Machine-learning estimates for real and hypothetical materials

Q: What does ML-r2SCAN meta-GGA give for amorphous SiO2/HfO2 with an oxide layer of 50% Ba and 50% U (remark: a learned potential made the glass; this method failed a lab check; the HfO2 is largely crystalline)?
A: The threshold voltage shift is -0.599 V.

Task: estimate the ML-r2SCAN meta-GGA result for an amorphous SiO<sub>2</sub>/HfO<sub>2</sub> gate stack with 75% Sn–25% Pr oxide dipole layer (remark: a learned potential made the glass; this method failed a lab check; the HfO2 is largely crystalline).
Answer: threshold voltage shift -0.182 V

Q: What does ML-r2SCAN meta-GGA give for an amorphous SiO<sub>2</sub>/HfO<sub>2</sub> gate stack with 75% Rb–25% Na oxide dipole layer (remark: a learned potential made the glass; this method failed a lab check; the HfO2 is largely crystalline)?
A: The threshold voltage shift is -2.124 V.

Q: What does ML-r2SCAN meta-GGA give for an amorphous SiO<sub>2</sub>/HfO<sub>2</sub> gate stack with 50% Sc–50% Ti oxide dipole layer (remark: a learned potential made the glass; this method failed a lab check; the HfO2 is largely crystalline)?
A: The threshold voltage shift is -0.070 V.

Task: estimate the ML-r2SCAN meta-GGA result for amorphous SiO2/HfO2 with an oxide layer of 75% Al and 25% Na (remark: a learned potential made the glass; this method failed a lab check; the HfO2 is largely crystalline).
Answer: threshold voltage shift -0.460 V

Q: What does ML-r2SCAN meta-GGA give for an amorphous SiO<sub>2</sub>/HfO<sub>2</sub> gate stack with 75% Ag–25% Yb oxide dipole layer (remark: a learned potential made the glass; this method failed a lab check; the HfO2 is largely crystalline)?
A: The threshold voltage shift is -0.869 V.

Q: What does ML-r2SCAN meta-GGA give for an amorphous SiO<sub>2</sub>/HfO<sub>2</sub> gate stack with 50% Dy–50% U oxide dipole layer (remark: a learned potential made the glass; this method failed a lab check; the HfO2 is largely crystalline)?
A: The threshold voltage shift is -0.189 V.

Task: estimate the ML-r2SCAN meta-GGA result for an amorphous SiO<sub>2</sub>/HfO<sub>2</sub> gate stack with 75% Pr–25% Po oxide dipole layer (remark: a learned potential made the glass; this method failed a lab check; the HfO2 is largely crystalline).
Answer: threshold voltage shift -0.790 V

Task: estimate the ML-r2SCAN meta-GGA result for amorphous SiO2/HfO2 with an oxide layer of 50% Al and 50% In (remark: a learned potential made the glass; this method failed a lab check; the HfO2 is largely crystalline).
Answer: threshold voltage shift -0.015 V

Q: What does ML-r2SCAN meta-GGA give for an amorphous SiO<sub>2</sub>/HfO<sub>2</sub> gate stack with 50% Ta–50% Cs oxide dipole layer (remark: a learned potential made the glass; this method failed a lab check; the HfO2 is largely crystalline)?
A: The threshold voltage shift is -1.200 V.

Task: estimate the ML-r2SCAN meta-GGA result for an amorphous SiO<sub>2</sub>/HfO<sub>2</sub> gate stack with 75% V–25% Ba oxide dipole layer (remark: a learned potential made the glass; this method failed a lab check; the HfO2 is largely crystalline).
Answer: threshold voltage shift -0.594 V

Task: estimate the ML-r2SCAN meta-GGA result for an amorphous SiO<sub>2</sub>/HfO<sub>2</sub> gate stack with 75% P–25% Nb oxide dipole layer (remark: a learned potential made the glass; this method failed a lab check; the HfO2 is largely crystalline).
Answer: threshold voltage shift -0.473 V

Task: estimate the ML-r2SCAN meta-GGA result for the a-SiO<sub>2</sub>/bismuth oxide/a-HfO<sub>2</sub> heterostructure with an interlayer cation sheet density of 10.9×10¹⁴ cm⁻² (remark: a learned potential made the glass; this method failed a lab check; the HfO2 is largely crystalline).
Answer: threshold voltage shift -0.719 V

Q: What does ML-r2SCAN meta-GGA give for an amorphous SiO<sub>2</sub>/HfO<sub>2</sub> gate stack with 75% Tm–25% Ga oxide dipole layer (remark: a learned potential made the glass; this method failed a lab check; the HfO2 is largely crystalline)?
A: The threshold voltage shift is -0.182 V.

Task: estimate the ML-r2SCAN meta-GGA result for an amorphous SiO<sub>2</sub>/HfO<sub>2</sub> gate stack with 50% Ge–50% Pr oxide dipole layer (remark: a learned potential made the glass; this method failed a lab check; the HfO2 is largely crystalline).
Answer: threshold voltage shift -0.338 V

Q: What does ML-r2SCAN meta-GGA give for an amorphous SiO<sub>2</sub>/HfO<sub>2</sub> gate stack with 50% Be–50% Ce oxide dipole layer (remark: a learned potential made the glass; this method failed a lab check; the HfO2 is largely crystalline)?
A: The threshold voltage shift is -0.318 V.

Task: estimate the ML-r2SCAN meta-GGA result for an amorphous SiO<sub>2</sub>/HfO<sub>2</sub> gate stack with 75% Na–25% Pm oxide dipole layer (remark: a learned potential made the glass; this method failed a lab check; the HfO2 is largely crystalline).
Answer: threshold voltage shift -1.371 V

Q: What does ML-r2SCAN meta-GGA give for amorphous SiO2/HfO2 with an oxide layer of Al, at 3.6×10¹⁴ cations/cm² (remark: a learned potential made the glass; this method failed a lab check; the HfO2 is largely crystalline)?
A: The threshold voltage shift is 0.200 V.

Task: estimate the ML-r2SCAN meta-GGA result for an amorphous SiO<sub>2</sub>/HfO<sub>2</sub> gate stack with 75% Lu–25% Bi oxide dipole layer (remark: a learned potential made the glass; this method failed a lab check; the HfO2 is largely crystalline).
Answer: threshold voltage shift -0.414 V

Q: What does ML-r2SCAN meta-GGA give for an amorphous SiO<sub>2</sub>/HfO<sub>2</sub> gate stack with 50% Ho–50% Sr oxide dipole layer (remark: a learned potential made the glass; this method failed a lab check; the HfO2 is largely crystalline)?
A: The threshold voltage shift is -0.806 V.

Task: estimate the ML-r2SCAN meta-GGA result for an amorphous SiO<sub>2</sub>/HfO<sub>2</sub> gate stack with 75% Mg–25% In oxide dipole layer (remark: a learned potential made the glass; this method failed a lab check; the HfO2 is largely crystalline).
Answer: threshold voltage shift -0.320 V

Task: estimate the ML-r2SCAN meta-GGA result for an amorphous SiO<sub>2</sub>/HfO<sub>2</sub> gate stack with 50% Dy–50% Yb oxide dipole layer (remark: a learned potential made the glass; this method failed a lab check; the HfO2 is largely crystalline).
Answer: threshold voltage shift -0.339 V

Q: What does ML-r2SCAN meta-GGA give for amorphous SiO2/HfO2 with an oxide layer of 75% Al and 25% Ra (remark: a learned potential made the glass; this method failed a lab check; the HfO2 is largely crystalline)?
A: The threshold voltage shift is -0.332 V.

Q: What does ML-r2SCAN meta-GGA give for an amorphous SiO<sub>2</sub>/HfO<sub>2</sub> gate stack with 50% Gd–50% Y oxide dipole layer (remark: a learned potential made the glass; this method failed a lab check; the HfO2 is largely crystalline)?
A: The threshold voltage shift is -0.425 V.

Task: estimate the ML-r2SCAN meta-GGA result for the a-SiO<sub>2</sub>/thallium oxide/a-HfO<sub>2</sub> heterostructure with an interlayer cation sheet density of 10.9×10¹⁴ cm⁻² (remark: a learned potential made the glass; this method failed a lab check; the HfO2 is largely crystalline).
Answer: threshold voltage shift -1.157 V

Task: estimate the ML-r2SCAN meta-GGA result for an amorphous SiO<sub>2</sub>/HfO<sub>2</sub> gate stack with 50% Po–50% Zr oxide dipole layer (remark: a learned potential made the glass; this method failed a lab check; the HfO2 is largely crystalline).
Answer: threshold voltage shift -0.679 V

Q: What does ML-r2SCAN meta-GGA give for amorphous SiO2/HfO2 with an oxide layer of Na (remark: a learned potential made the glass; this method failed a lab check; the HfO2 is largely crystalline)?
A: The threshold voltage shift is -1.634 V.

Q: What does ML-r2SCAN meta-GGA give for amorphous SiO2/HfO2 with an oxide layer of 75% Tl and 25% La (remark: a learned potential made the glass; this method failed a lab check; the HfO2 is largely crystalline)?
A: The threshold voltage shift is -1.061 V.

Q: What does ML-r2SCAN meta-GGA give for an amorphous SiO<sub>2</sub>/HfO<sub>2</sub> gate stack with 50% Ra–50% Th oxide dipole layer (remark: a learned potential made the glass; this method failed a lab check; the HfO2 is largely crystalline)?
A: The threshold voltage shift is -0.789 V.

Task: estimate the ML-r2SCAN meta-GGA result for an amorphous SiO<sub>2</sub>/HfO<sub>2</sub> gate stack with 75% Zr–25% Ce oxide dipole layer (remark: a learned potential made the glass; this method failed a lab check; the HfO2 is largely crystalline).
Answer: threshold voltage shift -0.294 V

Q: What does ML-r2SCAN meta-GGA give for an amorphous SiO<sub>2</sub>/HfO<sub>2</sub> gate stack with 75% Tb–25% Ba oxide dipole layer (remark: a learned potential made the glass; this method failed a lab check; the HfO2 is largely crystalline)?
A: The threshold voltage shift is -0.723 V.

Task: estimate the ML-r2SCAN meta-GGA result for an amorphous SiO<sub>2</sub>/HfO<sub>2</sub> gate stack with 50% V–50% P oxide dipole layer (remark: a learned potential made the glass; this method failed a lab check; the HfO2 is largely crystalline).
Answer: threshold voltage shift -0.370 V